crystal & space group & case & method & remark & result \\
\hline
Chevrel-type Mo$_{6}$NaS$_{8}$ & - & - & ML-r²SCAN & - & bare plasma frequency ω$_{pl}$ 1.47 eV \\
As$_{2}$O$_{7}$Ti & C2/c, #15 & Al incorporated on the Ti sublattice & ML-r2SCAN with HSE06 band edges & further charges may be stable & (+/0) level relative to the valence band maximum 0.75 eV \\
Cd(0001) in contact with Al$_{2}$SiO$_{5}$(101) (andalusite type) & - & - & ML-r2SCAN+rVV10 with HSE06 band edges & - & E$_{c}$ − E$_{F}$ at the interface 2.43 eV \\
FeN$_{3}$W & Iba2, #45 & - & ML-HSE06 & - & estimated band gap 1.54 eV \\
junction between MgS and Ga$_{0.5625}$Al$_{0.4375}$As, strained to GaAs (001) & - & - & ML-HSE06 + spin-orbit coupling & this method failed a lab check & conduction band offset (Al$_{0.4375}$Ga$_{0.5625}$As relative to MgS) -0.06 eV \\
amorphous Al51Ir33Hf11Si5 oxide & - & - & ML-r2SCAN+rVV10 & a learned potential made the glass & ρ 6.02 g/cc \\
Se$_{3}$Sn$_{2}$ & R$\bar{3}$m, #166 & - & ML-r2SCAN+rVV10 & - & bulk modulus B$_{0}$ 36.2 GPa \\
La3CuSiS7 & P63 & Be on Cu's site & ML-HSE06 & further charges may be stable & (+/0) level relative to the valence band maximum 2.57 eV \\
amorphous Ti0.8Mg0.2O1.54P0.17 on GaN & - & - & ML-r2SCAN with hybrid band edges & a learned potential made the glass; this method failed a lab check & conduction-band offset ΔE$_{c}$ (Ti$_{0.8}$Mg$_{0.2}$O$_{1.54}$P$_{0.17}$ minus GaN) 0.97 eV \\
ML WSSe (S side down) in contact with Al(100) & - & - & ML-r2SCAN+rVV10 with HSE06 band edges & this method failed a lab check & E$_{c}$ − E$_{F}$ at the interface 0.51 eV \\
junction between β-In$_{0.25}$Al$_{0.75}$GaO$_{3}$ and β-Ga$_{0.5}$Al$_{1.5}$O$_{3}$, strained to β-Ga$_{2}$O$_{3}$ (001) & - & - & an ML model of a dielectric-dependent hybrid + spin-orbit coupling & this method failed a lab check & conduction band offset (β-Al$_{1.5}$Ga$_{0.5}$O$_{3}$ relative to β-Al$_{0.75}$In$_{0.25}$GaO$_{3}$) 0.82 eV \\
Co$_{2}$FeAl(110) contact to CdGeAs$_{2}$(110) & - & - & ML-r2SCAN+rVV10 with HSE06 band edges & this method failed a lab check & E$_{c}$ − E$_{F}$ at the interface -0.23 eV \\